{"formula": "tetragonal lithium scandate", "sg": "I4_1/amd", "xc": "ML-r2SCAN + spin-orbit coupling", "conduction-electron spin splitting [meV]": 0.0}
{"formula": "monoclinic AlVAg3PO8", "sg": "C2/m", "xc": "ML-r2SCAN + spin-orbit coupling", "conduction-electron spin splitting [meV]": 0.0}
{"formula": "monoclinic Rb2Au2Si2O6", "sg": "C2/m", "xc": "ML-r2SCAN + spin-orbit coupling", "conduction-electron spin splitting [meV]": 0.0}
{"formula": "orthorhombic BaYAgTe2Se", "sg": "Cmcm", "xc": "ML-r2SCAN + spin-orbit coupling", "conduction-electron spin splitting [meV]": 0.0}